GdBi3O6 (space group P-1, triclinic) by ML-r2SCAN → hole effective mass including the polaron correction 4.7 m₀
GaSiP (space group R3m, rhombohedral) by ML-r2SCAN → hole effective mass including the polaron correction 0.343 m₀
Mg2GaSbO6 (space group P21/c) by ML-r2SCAN → hole effective mass including the polaron correction 10.4 m₀
Sr2AlSiP (space group P21/m) by ML-r²SCAN+rVV10 and r²SCAN → hole effective mass including the polaron correction 0.339 m₀